Estimated by a model fitted to DFT

| formula | space group | system | theory | result |
|---|---|---|---|---|
| A-lanthanum(III) oxide | - | Re_La-Hᵢ | surrogate HSE | binding energy (positive if they attract) (Re_La(0) + H_i(-1) → Re_La–H_i(-1)) 0.74 eV |
| rutile titania | - | Al_Ti-Sr_Ti | ML-estimated HSE | binding energy (positive if they attract) (Fermi level at mid-gap) 0.06 eV |
| α-aluminium oxide | - | Be_Al-Be_Al | ML-predicted HSE | binding energy (positive if they attract) (Be_Al(0) + Be_Al(+1) → Be_Al–Be_Al(+1)) 1.01 eV |
| CuAu-I ordered As₂GaIn | P-4m2 | Cᵢ-Oᵢ, atomically ordered alloy | ML-predicted HSE | binding energy (positive if they attract) (C_i(0) + O_i(0) → C_i–O_i(0)) 0.79 eV |
| elemental silicon (Si) | - | Pt_Si-Siᵢ | estimated HSE | binding energy (positive if they attract) (Fermi level at mid-gap) 2.34 eV |
| boron nitride (BN) | F-43m | Ga_B-Sb_B | ML-HSE | binding energy (positive if they attract) (Ga_B(0) + Sb_B(0) → Ga_B–Sb_B(0)) 0.2 eV |
| gallium(III) phosphide (GaP) | - | Y_Ga-Cuᵢ | ML-HSE | binding energy (positive if they attract) (between neutral defects) 0.23 eV |
| rutile germanium oxide | P4₂/mnm | C_O-Nᵢ | estimated HSE | binding energy (positive if they attract) (C_O(0) + N_i(0) → C_O–N_i(0)) 2.13 eV |